Machine-learning estimates, not calculations

crystal & symmetry & case & functional & remark & result \\
\hline
diamond-cubic Ge & Fd-3m & B on Ge's site next to Ni on Ge's site & ML-HSE06 & shallow levels aren't counted & (-1/-3) CTL above the VBM 0.69 eV \\
ordered Hf0.5Zr0.5O2 & Pc & defect pair of an In-for-Hf substitution and an interstitial Cu atom, an ordered alloy & ML-HSE06 & - & Eb for (In_Hf-Cu_i)^-2 from In_Hf^-1 + Cu_i^-1 (energy released on pairing) 0.2 eV \\
fluorite calcium difluoride & - & defect pair of an interstitial C atom and an interstitial Cu atom & estimated HSE06 & shallow levels aren't counted & (+4/+3) CTL above the VBM 2.43 eV \\
monoclinic gallia & - & defect pair of an Y-for-Ga substitution and the Ga vacancy & ML-estimated HSE06 & shallow levels aren't counted & (0/-1) CTL above the VBM 1.57 eV \\
HfO2 & Pca21 & Re migration by the vacancy mechanism, polar orthorhombic, on Hf's site, paired with a vacancy of Hf, charge -3 & ML-predicted HSE06 & - & migration barrier 3.2 eV \\
alpha-quartz SiO2 & P3221 & Ag on Si's site next to B on Si's site & estimated HSE06 & - & Eb for (Ag_Si-B_Si)^-1 from Ag_Si^-1 + B_Si^0 (energy released on pairing) 1.78 eV \\
cubic scandium(III) oxide & - & defect pair of a Re-for-Sc substitution and a Si-for-O substitution & surrogate HSE06 & shallow levels aren't counted & (-2/-3) CTL above the VBM 5.58 eV \\
zinc-blende carborundum & - & defect pair of a Ta-for-Si substitution and the C vacancy & surrogate HSE06 & shallow levels aren't counted & (+1/0) CTL below the CBM 0.48 eV \\
A-lanthanum(III) oxide & - & defect pair of a Na-for-La substitution and a Si-for-La substitution & ML-HSE06 & - & Eb for (Na_La-Si_La)^-1 from Na_La^-2 + Si_La^+1 (energy released on pairing) 0.47 eV \\
alpha-Al2O3 & R-3c & Ge on Al's site next to interstitial Ni & ML-predicted HSE06 & - & Eb for (Ge_Al-Ni_i)^+1 from Ge_Al^+1 + Ni_i^0 (energy released on pairing) 0.57 eV \\
zinc-blende gallium(III) phosphide & - & defect pair of a Ca-for-Ga substitution and a Te-for-P substitution & estimated HSE06 & - & Eb for (Ca_Ga-Te_P)^0 from Ca_Ga^-1 + Te_P^+1 (energy released on pairing) 0.42 eV \\
hafnium orthosilicate (HfSiO4) & I4_1/amd & defect pair of a Ga-for-O substitution and a Zn-for-Si substitution & surrogate HSE06 & - & Eb for (Ga_O-Zn_Si)^-4 from Ga_O^-2 + Zn_Si^-2 (energy released on pairing) -1.36 eV \\